Estimates for ideal, clean interfaces

[estimated r2SCAN+rVV10] Im-3m W(110) on P-3m1 PtTe2(0001): work of separation (WoS) = 2.1 J m⁻²
[estimated r2SCAN+rVV10] cubic CdSe (110)/BaHBr (001) stack: work of separation (WoS) = 0.2 J m⁻²